{"compound": "4H silicon carbide (11-20) covered by tetragonal molybdenum monoboride (001)", "method": "ML-r2SCAN+rVV10 with HSE06 band edges", "remark": "this method failed a lab check", "electron injection barrier [eV]": 1.5}